wurtzite-derived cadmium germanium nitride, B-for-N substitution (B_N) | ML-HSE06 (remark: further charges may be stable) | (0/+1) donor level above the valence band: 1.33 eV
At2 Cl2 Tl1 [Immm, orthorhombic], Cu interstitial (Cuᵢ) | ML-r2SCAN+rVV10 with HSE06 band edges (remark: further charges may be stable) | (0/+1) donor level above the valence band: 1.25 eV
magnesium zinc sulfide MgZn₄S₅ [P3m1, trigonal], vanadium-for-Zn substitution | ML-r2SCAN with HSE06 band edges (remark: further charges may be stable) | (0/+1) donor level above the valence band: 1.89 eV
titanium dioxide [C2/m, monoclinic], Cl-for-O substitution (Cl_O) | ML-r2SCAN with HSE06 band edges (remark: further charges may be stable) | (0/+1) donor level above the valence band: 3.95 eV
β-lithium boron nitride, Te-for-N substitution (Te_N) | ML-HSE06 (remark: further charges may be stable) | (0/+1) donor level above the valence band: 3.19 eV
Na3 Nb1 S2 Te2 [Cmm2, orthorhombic], Nb vacancy (V_Nb) | ML-DD-RSH-CAM (remark: further charges may be stable) | (0/+1) donor level above the valence band: 1.47 eV
Sr5V3O12F [P63/m], Al on V's site | ML-r2SCAN with HSE06 band edges (remark: further charges may be stable) | (0/+1) donor level above the valence band: 1.22 eV
magnesium zinc telluride MgZn₄Te₅ [I-4m2, tetragonal], antisite Te on the Zn sublattice (Te_Zn) | ML-HSE06 (remark: further charges may be stable) | (0/+1) donor level above the valence band: 0.51 eV
Ge2 Mg1 Se5 [P2₁, monoclinic], Se vacancy (V_Se) | ML-HSE06 (remark: further charges may be stable) | (0/+1) donor level above the valence band: 0.42 eV
lanthanum vanadate [P2₁/c, monoclinic], Ni-for-vanadium substitution (Ni_V) | ML-HSE06 (remark: further charges may be stable) | (0/+1) donor level above the valence band: 1.56 eV
barium yttrium gallium telluride Ba₂YGaTe₅ [Cmc2₁, orthorhombic], vanadium-for-Te substitution | ML-HSE06 (remark: further charges may be stable) | (0/+1) donor level above the valence band: 0.65 eV
copper magnesium oxide Cu₂MgO₄ [I4₁/a, tetragonal], H interstitial (Hᵢ) | ML-r2SCAN with HSE06 band edges (remark: further charges may be stable) | (0/+1) donor level above the valence band: 1.92 eV
barium silver selenide BaAg₂Se₂ [P-3m1, trigonal], Cl-for-Se substitution (Cl_Se) | ML-HSE06 (remark: further charges may be stable) | (0/+1) donor level above the valence band: 1.56 eV
As2 Ba2 Ge1 [P2₁/c, monoclinic], Li interstitial (Liᵢ) | ML-DD-RSH-CAM (remark: further charges may be stable) | (0/+1) donor level above the valence band: 0.96 eV
Al4BiSb3 [R3m], Se on Sb's site | ML-HSE06 (remark: further charges may be stable) | (0/+1) donor level above the valence band: 1.11 eV
Pt3 S2 Se1 [P4₂/mmc, tetragonal], S vacancy (V_S) | ML-r2SCAN+rVV10 with HSE06 band edges (remark: further charges may be stable) | (0/+1) donor level above the valence band: 0.48 eV
CdBeSeS [P3m1], Se vacancy | ML-r2SCAN with HSE06 band edges (remark: further charges may be stable) | (0/+1) donor level above the valence band: 0.93 eV
cadmium zinc selenide CdZnSe₂ [Pmn2₁, orthorhombic], In-for-Cd substitution (In_Cd) | ML-r2SCAN+rVV10 with HSE06 band edges (remark: further charges may be stable) | (0/+1) donor level above the valence band: 1.83 eV
Cu3VSe4 [P-43m], F on Se's site | ML-HSE06 (remark: further charges may be stable) | (0/+1) donor level above the valence band: 0.21 eV
BaTe [Fm-3m], O on Te's site | ML-HSE06 (remark: further charges may be stable) | (0/+1) donor level above the valence band: 0.13 eV
Zr2FeNiSb2 [No. 160], terbium incorporated on the iron sublattice | ML-r2SCAN with HSE06 band edges (remark: further charges may be stable; 4f levels left out) | (0/+1) donor level above the valence band: 0.75 eV
sodium indium sulfide Na₂In₂S₃ [C2/m, monoclinic], antisite Na on the In sublattice (Na_In) | ML-HSE06 (remark: further charges may be stable) | (0/+1) donor level above the valence band: 0.34 eV
B2 S2 Te1 [Pbam, orthorhombic], B interstitial (Bᵢ) | ML-r2SCAN with HSE06 band edges (remark: further charges may be stable) | (0/+1) donor level above the valence band: 1.19 eV
BaSr2O3 [Immm], Sm on Ba's site | ML-DD-RSH-CAM (remark: further charges may be stable; 4f levels left out) | (0/+1) donor level above the valence band: 5.28 eV
Al3 In3 Li6 N6 P2 [P-4m2, tetragonal], vanadium-for-Al substitution | ML-DD-RSH-CAM (remark: further charges may be stable) | (0/+1) donor level above the valence band: 1.15 eV
Ga2O3 [R-3c], Cl on O's site | ML-r2SCAN with HSE06 band edges (remark: further charges may be stable) | (0/+1) donor level above the valence band: 4.61 eV
silver magnesium gallium telluride AgMg₂GaTe₄ [I-42m, tetragonal], Si-for-Ga substitution (Si_Ga) | ML-r2SCAN+rVV10 with HSE06 band edges (remark: further charges may be stable) | (0/+1) donor level above the valence band: 1.64 eV
CaF2 [Fm-3m], Br on F's site | ML-HSE06 (remark: further charges may be stable) | (0/+1) donor level above the valence band: 2.00 eV
Ba15 Ca5 Sb8 Si4 [C2/c, monoclinic], Hf-for-Sb substitution (Hf_Sb) | ML-r2SCAN+rVV10 with HSE06 band edges (remark: further charges may be stable) | (0/+1) donor level above the valence band: 0.34 eV
Cs2SrSb4O12 [R-3], Te on Sb's site | ML-HSE06 (remark: further charges may be stable) | (0/+1) donor level above the valence band: 3.51 eV
cadmium sulfide [Fm-3m, cubic], S interstitial (Sᵢ) | ML-DD-RSH-CAM (remark: further charges may be stable) | (0/+1) donor level above the valence band: 0.78 eV